Rough figures, taken from calculations and perturbed at random.

Evaluating the energy on the substitutional site in the first atomic layer of Ge relative to the main interface site for Si in place of Ge at the interface of GaAs on Ge(001) (1.55×10¹⁴ per cm²) with approximate HSE06 gives about -0.04 eV.
When Ge on (001)-oriented Si$_{0.25}$Ge$_{0.75}$ with N occupying Ge or Si lattice sites at the interface (1.59×10¹⁴ atoms/cm²) (remark: another sort of site lies lower; the alloy is an ordered stand-in) is treated with approximate r²SCAN, the relative energy (Ge site in bulk-like Si$_{0.25}$Ge$_{0.75}$ vs. main interface site) is 0.0 eV.
For the valence-band offset (bottom layer minus the top layer) for InOBr on CH (remark: this method failed a lab check: barrier for holes), the approximate r²SCAN+rVV10 with HSE06 band edges value is about 3.13 eV.
Estimated unrelaxed W$_{sep}$ for a CoSi$_{2}$(111) contact to 1L SnS$_{2}$ (approximate r²SCAN+rVV10): about 0.9 J m-2.
With exchange and correlation described by approximate HSE06, the (2-/3-) thermodynamic transition level above the valence band edge for the N$_\text{B}$-H$_\text{i}$ complex in h-BN (P6$_{3}$/mmc) (remark: some electrons of N_B–H_i(-3) may be the host's own; N_B–H_i(-3) may not be converged) is about 4.61 eV.
Based on approximate r²SCAN+rVV10 with HSE06 band edges, the valence-band offset (film minus the substrate) for half-Heusler NdPdBi(110) with a trigonal GaPO$_{4}$(10-12) overlayer (remark: 4f levels left out) is estimated at about -4.48 eV.
Approximate HSE06 complex binding energy for Be$_\text{Ga}^{×}$ + Sn$_\text{Ga}^{•}$ ⇌ (Be$_\text{Ga}$–Sn$_\text{Ga}$)$^{•}$ (energy cost of separating the pair) for the Be$_\text{Ga}$-Sn$_\text{Ga}$ complex in β-Ga$_{2}$O$_{3}$ (C2/m): 0.06 eV.
The approximate r²SCAN result for the segregation energy from bulk Si$_{0.5}$Ge$_{0.5}$ of Sb in place of Ge or Si at the interface of Si0.5Ge0.5 on Ge(001) (0.78×10¹⁴ per cm²) (remark: the alloy is an ordered stand-in) is 0.14 eV.
As for the N$_\text{O}$-Cu$_\text{i}$ complex in m-HfO$_{2}$ (remark: the host may rearrange around N_O–Cu_i(-2)), the metastable (-/2-) thermodynamic transition level above the valence band edge with approximate r²SCAN comes out at about 4.8 eV.
